Estimated by a model fitted to DFT

Q: What does estimated r2SCAN+rVV10 give for Au(100) [Fm$\bar{3}$m]/ZnSe(110) [F$\bar{4}$3m] (remark: this method failed a lab check: work of separation)?
A: The W$_{sep}$ is 0.93 J m⁻².

Q: What does estimated r2SCAN+rVV10 give for the ZnTiO$_3$(0001)–Os(0001) interface (remark: this method failed a lab check: a work of adhesion's change between two substrates)?
A: The W$_{sep}$ is 1.29 J m⁻².

Q: What does estimated r2SCAN+rVV10 give for Pm-3m SrHg(110) on P-3m1 La2O3(01-11) (remark: this method failed a lab check: work of separation)?
A: The W$_{sep}$ is 0.72 J m⁻².

Q: What does estimated r2SCAN+rVV10 give for ScAl$_3$(111) [Pm$\bar{3}$m]/CsCl(110) [Pm$\bar{3}$m] (remark: this method failed a lab check: work of separation)?
A: The W$_{sep}$ is 0.38 J m⁻².

Task: estimate the estimated r2SCAN+rVV10 result for LaMg(100) [Pm$\bar{3}$m]/TaAs(001) [I4$_1$md].
Answer: W$_{sep}$ 2.9 J m⁻²

Task: estimate the estimated r2SCAN+rVV10 result for Fm-3m Pt(100) on Fd-3m NdPt2(100).
Answer: W$_{sep}$ 4.28 J m⁻²

Task: estimate the estimated r2SCAN+rVV10 result for the YB$_2$(10$\bar{1}$1)–Al(001) interface (remark: this method has passed no lab check, and failed one on pairs that react).
Answer: W$_{sep}$ 2.6 J m⁻²

Q: What does estimated r2SCAN+rVV10 give for P4/mmm TiAl(110) on Pm-3m Ni3Ge(100)?
A: The W$_{sep}$ is 5.1 J m⁻².

Q: What does estimated r2SCAN+rVV10 give for I41md NbAs(103) on I4/mmm ZrH2(112)?
A: The W$_{sep}$ is 2.29 J m⁻².

Task: estimate the estimated r2SCAN+rVV10 result for Sr$_2$Nb$_2$O$_7$(010) [Cmc2$_1$]/Si$_3$N$_4$(10$\bar{1}$0) [P6$_3$/m].
Answer: W$_{sep}$ 1.79 J m⁻²

Task: estimate the estimated r2SCAN+rVV10 result for the Nb$_2$O$_5$(110)–TiAl(101) interface (remark: this method failed a lab check: a work of adhesion's change between two substrates).
Answer: W$_{sep}$ 2.18 J m⁻²

Task: estimate the estimated r2SCAN+rVV10 result for the YSi(010)–Pt(111) interface (remark: this method has passed no lab check, and failed one on pairs that react).
Answer: W$_{sep}$ 3.87 J m⁻²

Q: What does estimated r2SCAN+rVV10 give for R-3 Mo3Te4(11-20) on Pnma ScAlO3(100) (remark: this method failed a lab check: work of separation)?
A: The W$_{sep}$ is 0.6 J m⁻².

Q: What does estimated r2SCAN+rVV10 give for Mo(111) [Im$\bar{3}$m]/PdCoO$_2$(0001) [R$\bar{3}$m]?
A: The W$_{sep}$ is 5.2 J m⁻².

Task: estimate the estimated r2SCAN+rVV10 result for LaSb(100) [Fm$\bar{3}$m]/ZrSi$_2$(010) [Cmcm].
Answer: W$_{sep}$ 1.59 J m⁻²

Q: What does estimated r2SCAN+rVV10 give for RuB$_2$(001) [Pmmn]/BaMoO$_4$(101) [I4$_1$/a] (remark: this method failed a lab check: work of separation)?
A: The W$_{sep}$ is 1.25 J m⁻².

Task: estimate the estimated r2SCAN+rVV10 result for LiPd(10$\bar{1}$0) [P$\bar{6}$m2]/Rh$_2$P(111) [Fm$\bar{3}$m].
Answer: W$_{sep}$ 2.71 J m⁻²

Q: What does estimated r2SCAN+rVV10 give for TiH$_2$(112) [I4/mmm]/W$_2$C(010) [Pbcn]?
A: The W$_{sep}$ is 3.43 J m⁻².

Q: What does estimated r2SCAN+rVV10 give for BaAg$_2$(112) [Imma]/WSe$_2$(0001) [P6$_3$/mmc] (remark: this method failed a lab check: work of separation)?
A: The W$_{sep}$ is 0.75 J m⁻².

Task: estimate the estimated r2SCAN+rVV10 result for ScNi$_2$(110) [Fd$\bar{3}$m]/Ti$_2$N(110) [P4$_2$/mnm].
Answer: W$_{sep}$ 4.81 J m⁻²

Task: estimate the estimated r2SCAN+rVV10 result for F-43m ZnS(110) on Pnnm PtO2(100).
Answer: W$_{sep}$ 1.24 J m⁻²

Q: What does estimated r2SCAN+rVV10 give for Fm-3m Ir(110) on Fm-3m Pt(111)?
A: The W$_{sep}$ is 4.65 J m⁻².

Task: estimate the estimated r2SCAN+rVV10 result for Ag(100) [Fm$\bar{3}$m]/Xe(110) [Fm$\bar{3}$m] (remark: this method failed a lab check: work of separation).
Answer: W$_{sep}$ 0.22 J m⁻²

Task: estimate the estimated r2SCAN+rVV10 result for the V-terminated SrVO$_3$(001)–Pt(111) interface (remark: this method has passed no lab check, and failed one on pairs that react).
Answer: W$_{sep}$ 1.6 J m⁻²